formula; symmetry; case; theory; remark; result
(01-1) triclinic Pt2CrO6 surface; P-1, triclinic; from the bulk band edges; ML-HSE06; -; EA 6.51 eV
Cu2MnGeO4; Pm; Cu on Mn's site; ML-HSE06; further charges may be stable; (0/-1) level's depth below the conduction band minimum 0.77 eV
monoclinic Cs4Gd2H2I4BrF3; P21, monoclinic; -; ML-r²SCAN+rVV10; -; CB1–CB2 separation within the CBM spin channel 0.02 eV
tetragonal La2AlGe2; P4/mbm, tetragonal; -; ML-r2SCAN; -; ρλ along the worst axis 29.6 ×10⁻¹⁶ Ω m²
Co3Fe2Ge2; R-3m; -; ML-r2SCAN; -; logarithmic derivative of the magnetic moment with respect to volume 0.69
tetragonal Sn5S4Se; I4/mmm, tetragonal; -; ML-r²SCAN+rVV10; -; reflectivity (550 nm) 59.0 %
orthorhombic TeSb; P212121, orthorhombic; -; ML-r²SCAN+rVV10; -; estimated V(∂E_g^dir/∂V) 2.94 eV
orthorhombic In2TiO5 (indium titanate); Pnma, orthorhombic; point defect Br_O; ML-r²SCAN with HSE06 band edges; further charges may be stable; (0/-1) level's depth below the conduction band minimum 0.04 eV
(010) triclinic SrV2(P2O7)2 surface; P-1, triclinic; -; ML-r²SCAN+U; -; estimated surface band gap 1.37 eV
trigonal Ba3CaV2O9; P-3m1, trigonal; -; ML-r2SCAN; -; energy separation ΔE to the next valence band 0.003 eV
Sc15RhC8; P3m1; -; ML-r2SCAN; -; magnetization M 0.034 μ_B/atom
triclinic C18H16Cl4N2O2; P-1, triclinic; -; ML-r2SCAN; -; r2SCAN band gap without spin-orbit coupling 1.94 eV
Pr2Co14Al3; R3m; -; ML-r2SCAN; -; phonon band center 192 cm⁻¹
tetragonal Sr2CrO3Cl; P4/nmm, tetragonal; -; ML-r²SCAN+U+rVV10 and HSE06; -; Δn 0.042
cubic Ce3Au3Sb4; I-43d, cubic; -; ML-r²SCAN+rVV10 shifted to the HSE06 gap; -; ideal PCE at 0.5 μm absorber thickness (direct transitions only) 25.0 %
orthorhombic MgTi2S4; Pnnm, orthorhombic; -; ML-r²SCAN shifted to the HSE06 gap; -; zero-frequency electronic refractive index 3.11